These calculated values have been blurred a little, so none is exact

{"compound": "HZO (HfZrO4)", "space_group": "Pc, No. 7", "system": "La–Mg complex (LaHf–MgHf), compositionally ordered alloy", "method": "approximate HSE06 hybrid DFT", "remark": "the host may rearrange around La_Hf–Mg_Hf(+1)", "(+/0) CTL above the VBM [eV]": 0.96}
{"compound": "monoclinic HfO2", "space_group": "P21/c", "system": "C on O's site next to C on O's site", "method": "approximate HSE06 hybrid DFT", "remark": "C_O–C_O(+4) has rearranged away from the named sites; a level of C_O–C_O may be missing", "(4+/2+) CTL above the VBM [eV]": 1.61}
{"compound": "monoclinic zirconia", "system": "Ca–F complex (Ca(Zr)–F(i))", "method": "approximate HSE06 hybrid DFT", "remark": "Ca_Zr–F_i(-1) can rearrange into a lower defect; the host may rearrange around Ca_Zr–F_i(-1); Ca_Zr–F_i can rearrange into a lower defect; the host may rearrange around Ca_Zr(0); the host may rearrange around F_i(0); F_i can rearrange into a lower defect", "Eb for neutral defects (> 0 is attractive) [eV]": 0.74}
{"compound": "gallium nitride (GaN)", "system": "C–C complex (CGa–CGa)", "method": "approximate HSE06 hybrid DFT", "Eb for neutral defects (> 0 is attractive) [eV]": 2.5}
{"compound": "bixbyite indium oxide", "system": "In-vacancy-assisted migration of In-site Ga, triply negative", "method": "approximate r2SCAN meta-GGA", "migration barrier in all three dimensions [eV]": 1.54}
{"compound": "α-alumina", "space_group": "R-3c, No. 167", "system": "C–H complex (C(Al)–H(i))", "method": "approximate HSE06 hybrid DFT", "remark": "C_Al–H_i(+2) may not be converged", "(2+/0) CTL above the VBM [eV]": 3.33}
{"compound": "cassiterite (tin dioxide)", "system": "vacancy–H complex (V(Sn)–H(i))", "method": "approximate HSE06 hybrid DFT", "remark": "the host may rearrange around v_Sn–H_i(0); v_Sn–H_i can rearrange into a lower defect; the host may rearrange around v_Sn(-1); v_Sn can rearrange into a lower defect", "Eb for V(Sn)^- + H(i)^+ → (V(Sn)-H(i))^0 (> 0 is attractive) [eV]": 2.27}
{"compound": "alpha-quartz SiO2", "space_group": "P3221", "system": "C on Si's site next to interstitial Cu", "method": "approximate HSE06 hybrid DFT", "remark": "C_Si–Cu_i(-2) can rearrange into a lower defect; the host may rearrange around C_Si–Cu_i(-2); some electrons of C_Si–Cu_i(-2) may be the host's own; C_Si–Cu_i(-3) can rearrange into a lower defect; the host may rearrange around C_Si–Cu_i(-3); some electrons of C_Si–Cu_i(-3) may be the host's own; C_Si–Cu_i(-3) may not be converged; C_Si–Cu_i can rearrange into a lower defect", "(2-/3-) CTL below the CBM [eV]": -0.38}
{"compound": "cuprite cuprous oxide", "system": "Ni(i) diffusion, net charge 0", "method": "approximate HSE06 hybrid DFT", "remark": "At the highest saddle the closed shell isn't the lowest electronic state", "migration barrier in all three dimensions [eV]": 0.74}
{"compound": "bulk 2H-tungsten diselenide", "system": "Ge(i) diffusion, net charge 0, unpaired electrons: 2", "method": "approximate HSE06 hybrid DFT", "remark": "r2SCAN's barrier changed by -0.14 eV from the smaller supercell to the larger, so it may not be converged in the cell's size; If the spin changes on the way, to 0 unpaired electrons, the barrier in r2SCAN could be as low as 0.63 eV; If the spin changes on the way, to 0 unpaired electrons, the barrier in HSE06 could be as low as 0.56 eV", "migration barrier within the (0 0 1) plane [eV]": 0.95}
{"compound": "4H-silicon carbide", "system": "As–vacancy complex (AsSi–VC)", "method": "approximate HSE06 hybrid DFT", "(+/0) CTL below the CBM [eV]": 1.35}
{"compound": "CuAu-I ordered InGaAs2", "space_group": "P-4m2", "system": "Si on Ga's site next to a vacancy of As, an ordered alloy", "method": "approximate HSE06 hybrid DFT", "Eb for Si(Ga)^+ + V(As)^+ → (Si(Ga)-V(As))^2+ (> 0 is attractive) [eV]": -0.58}